Machine-learning estimates for materials that may not exist:

Formula & Functional & Remark & Formation energy [eV/atom] \\
\hline
a-Ge–Te–S (27 at.% Ge, 71 at.% Te and 2 at.% S) & ML-r2SCAN+rVV10 & a learned potential made the glass & 0.1 \\